## SmCrB4 (Pbam)
ML-r2SCAN meta-GGA results
absorption cross section per unit volume of a small sphere in water from 700 to 1350 nm: 3.7 μm²/μm³

## Y2Pd3Si2 (C2/m)
ML-r2SCAN meta-GGA results
average elastic wave velocity v_m: 3.0 km/s

## CaNi4In6 (I-42m)
ML-r2SCAN meta-GGA results
lowest bulk plasmon energy: 13 eV

## Ag3NiPd3O8 (C2/m)
ML-r2SCAN+U results
C13: 87 GPa

## ScTa2TiSn8 (R-3m)
ML-r2SCAN+D4 results
average volume per atom: 23 Å³ per atom

## Ti6Rh5Pt (F222)
ML-r2SCAN meta-GGA results
cohesive energy per atom: 5.9 eV/atom

## FeIn6Ga2 (Immm)
ML-r2SCAN meta-GGA results
ε″ (interband, 0.5 eV): 123

## SrPt2P3 (P21/c), Se(P)
ML-r2SCAN with HSE06 band edges results
remark: further charges may be stable
transition level ε(1+/0) measured down from the CBM: 0.0 eV